# Properties predicted by machine learning for possibly hypothetical materials (not first-principles results)

[ML-r2SCAN+rVV10] cubic BaMoO3 (100) on a cubic GaAs (110) substrate (remark: this method failed a lab check): work of separation = 0.9 J/m²
[ML-r2SCAN+rVV10] Pnma SrV2O6(100) on F-43m AlSb(110) (remark: this method failed a lab check): work of separation = 0.8 J/m²
[ML-r2SCAN+rVV10] tetragonal Rb2CaH4 (001) on a hexagonal GaN (10-10) substrate (remark: this method failed a lab check): work of separation = 1.0 J/m²
[ML-r2SCAN+rVV10] fcc Cu (111) on a tetragonal YPO4 (100) substrate (remark: this method failed a lab check): work of separation = 0.8 J/m²
[ML-r2SCAN+rVV10] cubic TiN (100) on a L12 Ni3Si (100) substrate (remark: this method failed a lab check): work of separation = 3.1 J/m²
[ML-r2SCAN+rVV10] γ-Mg2GeO4 (110) on a cubic ZnSe (110) substrate (remark: this method failed a lab check): work of separation = 1.3 J/m²
[ML-r2SCAN+rVV10] P-3m1 MgI2(0001) on Ia-3 Pr2O3(110) (remark: this method failed a lab check): work of separation = 0.3 J/m²
[ML-r2SCAN+rVV10] hexagonal MoP (10-10) on a monoclinic Ni5Ge3 (100) substrate (remark: this method failed a lab check): work of separation = 3.1 J/m²
[ML-r2SCAN+rVV10] Fm-3m Au(111) on Pnma IrGe(101) (remark: this method failed a lab check): work of separation = 2.5 J/m²
[ML-r2SCAN+rVV10] R-3m Pt3Te4(0001) on P6/mmm SrPd5(0001) (remark: this method failed a lab check): work of separation = 2.1 J/m²
[ML-r2SCAN+rVV10] P4/mmm MnAl(001) on Fm-3m LiI(100) (remark: this method failed a lab check): work of separation = 0.5 J/m²
[ML-r2SCAN+rVV10] tetragonal WSi2 (110) on a monoclinic MoO2 (100) substrate (remark: this method failed a lab check): work of separation = 2.0 J/m²
[ML-r2SCAN+rVV10] AlB2-type ThNi2 (10-11) on a monoclinic Ta2Se3 (10-1) substrate (remark: this method failed a lab check): work of separation = 1.5 J/m²
[ML-r2SCAN+rVV10] tetragonal InGaAs2 (112) [zincblende (110)] on a tetragonal PbTiO3 (100) substrate (remark: this method failed a lab check): work of separation = 0.6 J/m²
[ML-r2SCAN+rVV10] cubic Cs2SnCl6 (110) on a cubic ZrO2 (111) substrate, lattice match 2 (remark: this method failed a lab check): work of separation = 0.3 J/m²
[ML-r2SCAN+rVV10] Pm-3m BaSnO3(100) on Pnma Cr3C(001) (remark: this method failed a lab check): work of separation = 3.8 J/m²
[ML-r2SCAN+rVV10] P63/mmc K3Bi(0001) on Ibam Ba2ZnBi2(010) (remark: this method failed a lab check): work of separation = 0.4 J/m²
[ML-r2SCAN+rVV10] orthorhombic Zn2SnO4 (001) [spinel (100)] on a half-Heusler NbFeSb (100) substrate (remark: this method failed a lab check): work of separation = 2.2 J/m²
[ML-r2SCAN+rVV10] bct In (001) on a cubic Mg2Ge (110) substrate (remark: this method failed a lab check): work of separation = 1.0 J/m²
[ML-r2SCAN+rVV10] orthorhombic CuTe (001) on a rhombohedral RbLaS2 (0001) substrate (remark: this method failed a lab check): work of separation = 0.2 J/m²
[ML-r2SCAN+rVV10] orthorhombic Sr2In2O5 (100) on an orthorhombic Ag3Sn (100) substrate (remark: this method failed a lab check): work of separation = 1.7 J/m²
[ML-r2SCAN+rVV10] B1 NdTe (100) on a hexagonal SrCuAs (10-10) substrate (remark: this method failed a lab check): work of separation = 0.9 J/m²
[ML-r2SCAN+rVV10] orthorhombic perovskite LaCrO3 (110) on an orthorhombic MgGeN2 (100) substrate (remark: this method failed a lab check): work of separation = 2.1 J/m²
[ML-r2SCAN+rVV10] Pm-3m SrTiO3(100) on 4H SiC(11-20) (remark: this method failed a lab check): work of separation = 2.9 J/m²
[ML-r2SCAN+rVV10] trigonal GaPO4 (0001) on a hexagonal AlN (10-10) substrate (remark: this method failed a lab check): work of separation = 2.7 J/m²
[ML-r2SCAN+rVV10] cubic NaCl (100) on a hexagonal Hf (0001) substrate, lattice match 2 (remark: this method failed a lab check): work of separation = 0.8 J/m²
[ML-r2SCAN+rVV10] orthorhombic SrGd2O4 (001) on a cubic PbS (110) substrate (remark: this method failed a lab check): work of separation = 0.7 J/m²
[ML-r2SCAN+rVV10] orthorhombic Cu2SnTe3 (010) on a hexagonal CdS (10-10) substrate (remark: this method failed a lab check): work of separation = 0.4 J/m²
[ML-r2SCAN+rVV10] Ama2 Sr2SnS4(010) on Fm-3m SrO(100) (remark: this method failed a lab check): work of separation = 0.6 J/m²
[ML-r2SCAN+rVV10] Cmcm AgCuS(110) on Immm CsO(011) (remark: this method failed a lab check): work of separation = 0.5 J/m²
[ML-r2SCAN+rVV10] orthorhombic MgTi2O5 (110) on an orthorhombic inverse perovskite Sr3SiO (100) substrate (remark: this method failed a lab check): work of separation = 1.1 J/m²
[ML-r2SCAN+rVV10] tetragonal WSi2 (001) on a monoclinic NbAs2 (10-1) substrate (remark: this method failed a lab check): work of separation = 1.8 J/m²